# Machine-learning estimates for possibly hypothetical materials (not simulated directly)

Crystal	Symmetry	Theory	Static dielectric constant
Mn3O2F4	P42/mmc	ML-r2SCAN+U and HSE06	8.1
KBaInTe2	R3m	ML-r2SCANh	11.6
NaSrHgAlS4	Pc	ML-r²SCAN	12.4
Ba7Hf(BS3)6	R-3	ML-r²SCAN	12.0